Properties predicted by machine learning for real and hypothetical materials (not first-principles results).

ML-r²SCAN gives the neutral Va_S defect in Ca4La2CdHg2S4O20 (space group P2_1/c) (at the S-rich extreme) a ΔE_f of 7.70 eV.
ML-r²SCAN gives largely disordered Sc3Pt in contact with a-Al2O3 (remark: a learned potential made the glass) a rigid work of separation of 4.30 J/m².
ML-DD-RSH-CAM predicts that the Na_Au defect in sodium gold fluoride NaAuF4 (space group C2/c) (remark: further charges may be stable) has a transition level ε(-1/0) measured from the VBM of 3.70 eV.
ML-r2SCAN with HSE06 band edges predicts that the Ru2Si/3C-SiC (100) interface (remark: this method failed a lab check) has a φ_Bn of 0.62 eV.
ML-r2SCAN+rVV10 predicts that amorphous Al60Fe40 oxide (remark: a learned potential made the glass) has a Young's modulus of 135 GPa.
ML-r2SCAN+U+rVV10 gives Cr9Mn2O15(CH3)2(AlO3) (space group P3) a bulk modulus B of 64 GPa.
ML-r2SCAN with HSE06's shift gives amorphous Ag6Se60Te34 (remark: a learned potential made the glass; this method failed a lab check) an estimated optical band gap (Tauc) of 0.66 eV.
ML-HSE06 gives the F_Se defect in tin selenide SnSe2 (space group I-42d) (remark: further charges may be stable) a transition level ε(0/+1) measured from the VBM of 1.07 eV.
ML-r2SCAN with HSE06's shift gives amorphous Al86B14 oxynitride with 21% N (remark: a learned potential made the glass; this method failed a lab check) an estimated optical band gap (Tauc) of 5.13 eV.
ML-r²SCAN gives amorphous Si85B8Zn7 oxynitride with 74% N (remark: a learned potential made the glass) an ε(0) of 7.7.
ML-r²SCAN predicts that the neutral Va_Sb defect in Ti3C2Sb (space group P-3m1) (at the Sb-rich extreme) has a ΔE_f of 0.44 eV.
ML-r2SCAN with HSE06's shift gives GaSiAlOxNy glass (Ga:Si:Al = 61:27:12, O:N = 32:68) (remark: a learned potential made the glass; this method failed a lab check) an estimated optical band gap (Tauc) of 3.30 eV.
ML-r2SCAN+rVV10 gives SF6 (space group P-3m1) an E_f of -1.95 eV per atom.
ML-r²SCAN predicts that the calcium tin arsenide Ca5Sn2As6 (space group P2/m) has a bulk modulus B of 46.1 GPa.
ML-r2SCAN+rVV10 with HSE06 band edges gives Co (0001) on a BeAl2O4 (101) (olivine structure) substrate a φ_Bn of 4.60 eV.
ML-r²SCAN gives the Nb3Ge/CdTe (001) interface an interfacial energy σ of 0.71 J/m².
ML-r²SCAN predicts that the (010) surface of Tl2Ag2TeS (space group Cmc2_1) has a surface energy γ of 0.18 J/m².
ML-r2SCAN+rVV10 gives fcc Ag (110) on a palmierite-type Sr3V2O8 (0001) substrate (remark: this method failed a lab check) a work of interfacial separation of 0.66 J/m².
an ML model of the study of adsorption in HSE06+D4 (starting from r2SCAN's structures) gives the (0001) surface of calcium zirconium nitride Ca2Zr5N4 (space group P-3m1) a HSE06-D4 adsorption energy of OH of -2.56 eV.
ML-r2SCAN+rVV10 with HSE06 band edges gives rhombohedral SnSb2Te4 (0001) on top of cubic Mg2Ge (110) a VBO (SnSb2Te4 − Mg2Ge) of -0.25 eV.
ML-r²SCAN predicts that the (11-20) surface of intermetallic Er3CuGa2Rh3 (space group P-62m) has a surface energy γ of 1.51 J/m².
ML-r2SCAN+rVV10 with HSE06 band edges predicts that monolayer WS2 in contact with VN (100) (remark: this method failed a lab check) has a φ_Bn of 0.30 eV.
ML-HSE06 gives the In_Sn defect in Zn2Sn2As3P (space group C2) (remark: further charges may be stable) a transition level ε(-1/0) measured from the VBM of 0.01 eV.
ML-r2SCAN+rVV10 predicts that La (111) on a MgF2 (100) (rutile structure) substrate (remark: this method failed a lab check) has a work of separation (WoS) of 0.67 J/m².